Surrogate-model predictions

Calculations on Y migration by the vacancy mechanism in TaC (space group Fm-3m) (rock-salt, on C's site, paired with a vacancy of C) with ML-predicted r2SCAN yield an energy barrier for diffusion (excluding formation) of 4.32 eV.

With ML-HSE06, we obtain for Mo interstitial carrying total charge +3 in Ga2O3 (β-phase) a kinetic barrier to long-range diffusion of 1.52 eV.

Calculations on mobile interstitial Sn with charge +1 in zinc-blende ZnS with ML-estimated r2SCAN yield a migration energy of 0.83 eV.

With surrogate r2SCAN, we obtain for mobile interstitial Cl [+3] in InP (space group F-43m) (zinc-blende) a migration energy of 1.59 eV.

Calculations on mobile interstitial Mn [0] in ZrO2 (space group P21/c) (monoclinic) with ML-estimated r2SCAN yield a migration energy of 2.51 eV.

Calculations on Co migration by the vacancy mechanism in SiC (space group F-43m) (3C, on C's site, paired with a vacancy of C, charge -1) with surrogate r2SCAN yield a migration barrier of 4.7 eV.

With surrogate r2SCAN, we obtain for vacancy-assisted Ca on Nb sites (with V_Nb) in Nb (space group Im-3m) (bcc) a long-range migration barrier of 1.19 eV.

Calculations on the Pt_N–V_N complex in WC-type TaN with ML-estimated r2SCAN yield a migration barrier of 5.01 eV.

Calculations on vacancy-mediated As_F (V_F partner) in the +1 charge state in fluorite CaF2 with ML-predicted r2SCAN yield an activation energy for migration of 1.88 eV.

With ML-r2SCAN, we obtain for C-site Ca with an adjacent C vacancy in TiC (space group Fm-3m) (rock-salt) an activation energy for migration of 4.46 eV.

Calculations on Mn on Mg moving with a neighbouring V_Mg [0] in MgO (rock-salt) with surrogate r2SCAN yield an energy barrier for diffusion (excluding formation) of 2.76 eV.

With ML-r2SCAN, we obtain for vacancy-mediated Re diffusion in Au (space group Fm-3m) (fcc, on Au's site, paired with a vacancy of Au) a migration enthalpy of 0.72 eV.